{"formula": "Ti-Ni-Au compound Ti2NiAu", "sg": "P4mm", "xc": "ML-r2SCAN", "bulk resistivity at room temperature [μΩ-cm]": 18.2}
{"formula": "Ba2Y2Co6B6I", "sg": "P3m1", "xc": "ML-r2SCAN", "ΔE_f [eV/atom]": -0.44}
{"formula": "Ba-Pd-Bi compound BaPd4Bi12", "sg": "Im-3", "case": "(111) face", "xc": "ML-r2SCAN+rVV10", "vacuum work function [eV]": 3.99}
{"formula": "a-GaYO4/4H-SiC interface", "xc": "ML-r2SCAN with hybrid band edges", "remark": "a learned potential made the glass; this method failed a lab check", "electron barrier height [eV]": -0.05}
{"formula": "R-3c LaAlO3(01-12) grown on Fm-3m LiBr(100)", "xc": "ML-r2SCAN+rVV10 with HSE06 band edges", "valence band offset ΔE_v (positive if lower in LiBr) [eV]": 0.24}
{"formula": "Ba-Sr-Ca-In compound Ba24Sr2Ca9In3", "sg": "R-3", "xc": "ML-r2SCAN", "shear elastic modulus [GPa]": 6.4}
{"formula": "P6_3/mmc Ti2AlN(10-10)/Pnma LaAsTe(001) Schottky contact", "xc": "ML-r2SCAN+rVV10 with HSE06 band edges", "remark": "this method failed a lab check", "electron injection barrier [eV]": 0.02}
{"formula": "Ca2SnS4 (calcium tin sulfide)", "sg": "P-4", "xc": "ML-r2SCAN and r2SCAN+rVV10", "ε_s": 12.8}
{"formula": "amorphous Si75Bi25 oxynitride with 20% N", "xc": "ML-r2SCAN with HSE06's shift", "remark": "a learned potential made the glass; this method failed a lab check", "predicted optical band gap E_g from the Tauc plot [eV]": 4.00}
{"formula": "Zn-Al compound ZnAl7", "sg": "Fm-3m", "case": "(110) face", "xc": "ML-r2SCAN", "vacuum work function [eV]": 4.16}
{"formula": "TiH2/AlN(000-1)", "xc": "ML-r2SCAN with HSE06 band edges", "remark": "this method failed a lab check", "electron injection barrier [eV]": 1.77}
{"formula": "SrCa3Se4 (strontium calcium selenide)", "sg": "P4/mmm", "xc": "ML-r2SCAN+rVV10", "shear elastic modulus [GPa]": 35.3}